Machine-learning estimates, not calculations

With ML-estimated hybrid DFT (HSE06), we obtain for Al on Si's site next to interstitial vanadium (V, which isn't a vacancy) in diamond cubic Si (Fd-3m) (remark: shallow levels aren't counted) a transition level above valence band (+1/0) of 0.88 eV.
Calculations on a substitutional Ti impurity at the Mg site neighboring a substitutional Ag impurity at the Mg site (Ti_Mg–Ag_Mg) in rocksalt magnesium oxide with estimated hybrid DFT (HSE06) yield a binding energy (positive if they attract) (Ag_Mg(-1) + Ti_Mg(+1) → Ag_Mg–Ti_Mg(0)) of 0.58 eV.
With ML-predicted hybrid DFT (HSE06), we obtain for a substitutional Ti impurity at the Si site neighboring a substitutional Al impurity at the C site (Ti_Si–Al_C) in 4H-silicon carbide (P6₃mc) a binding energy (positive if they attract) (between neutral defects) of 0.6 eV.
Calculations on the O interstitial neighboring a substitutional Ta impurity at the Si site (Oᵢ–Ta_Si) in β-silicon nitride (P6₃/m) with surrogate hybrid DFT (HSE06) yield a binding energy (positive if they attract) (Ta_Si(0) + O_i(-2) → Ta_Si–O_i(-2)) of 1.08 eV.